CaAuF6 in P-1 | ML-r2SCAN | valence-band hole effective mass: 13.8 m0
MoTePo in Pnc2 | ML-r²SCAN+rVV10 | valence-band hole effective mass: 1.21 m0
SrEu₂ZnO₅ in Pnma | ML-r2SCAN | valence-band hole effective mass: 2.25 m0
struvite (NH₄MgPO₄·6H₂O) | ML-r²SCAN+rVV10 | valence-band hole effective mass: 17.6 m0
RbC₂N₂Cl₃ in Pmmn | ML-r²SCAN+rVV10 | valence-band hole effective mass: 5.6 m0
KGd(CO₃)₂ in R3̄ | ML-r2SCAN | valence-band hole effective mass: 4.2 m0
InVBr₃ in Pnma | ML-r²SCAN+U+rVV10 | valence-band hole effective mass: 4.7 m0
K3V(PO4)2 in P-3m1 | ML-r²SCAN+U | valence-band hole effective mass: 5.0 m0
Si3H3CuN2 in P21/c | ML-r²SCAN+rVV10 | valence-band hole effective mass: 1.36 m0
Pb2CdZn3W2O12 in I41/acd | ML-r2SCAN | valence-band hole effective mass: 2.98 m0
CsKAg2Cl4 in I222 | ML-r²SCAN+rVV10 | valence-band hole effective mass: 0.85 m0
ErAlCdS₄ in Imm2 | ML-r²SCAN+rVV10 | valence-band hole effective mass: 1.03 m0
Cs₂GeSbHS₆ in C2/m | ML-r2SCAN | valence-band hole effective mass: 4.0 m0
Na₃BiCl₆ in C2 | ML-r²SCAN+rVV10 | valence-band hole effective mass: 4.6 m0
Rb₄CaCd₃H₈F₄ in Immm | ML-r2SCAN | valence-band hole effective mass: 0.91 m0
Co(SeO₄)F in C2/c | ML-r²SCAN+U | valence-band hole effective mass: 4.7 m0